Estimates for ideal, clean interfaces

estimated r2SCAN+rVV10 run on I4/mmm NbPd3(001) deposited on P213 FeSi(100) (remark: this method failed a lab check: work of separation) finished: work per unit area to separate the interface into two free surfaces = 4.62 J/m^2
estimated r2SCAN+rVV10 run on Fm-3m Pd(111) deposited on Fm-3m Ca(100) finished: work per unit area to separate the interface into two free surfaces = 3.19 J/m^2
estimated r2SCAN+rVV10 run on Cmce Ga(100) on Cmmm BiTi8O7(010) finished: work per unit area to separate the interface into two free surfaces = 1.43 J/m^2
estimated r2SCAN+rVV10 run on Fdd2 Y3Ge5(001) deposited on Fm-3m Ag(100) finished: work per unit area to separate the interface into two free surfaces = 2.12 J/m^2